Rough figures, taken from calculations and perturbed at random

With approximate HSE06 hybrid DFT, we obtain for the vacancy–Mg complex (Va_N–Mg_Si) in β-Si3N4 a binding energy (positive if they attract) (Mg_Si(-2) + v_N(0) → Mg_Si–v_N(-2)) of 1.43 eV.

Calculations on the O–C complex (O_C–C_Si) in 3C-SiC with approximate HSE06 hybrid DFT yield a binding energy (positive if they attract) (Fermi level at the valence band's top) of 1.47 eV.